Estimated by a model fitted to DFT

## Ir(001) on Mo$_{2}$N(100)
ML-r²SCAN+rVV10 results
remark: this method has passed no lab check, and failed one on pairs that react
work of separation: 4.8 J/m²

## film of ZnSe(110) [F$\bar{4}$3m] on CuGaSe$_{2}$(101) [I$\bar{4}$2d]
ML-r²SCAN+rVV10 results
work of separation: 0.4 J/m²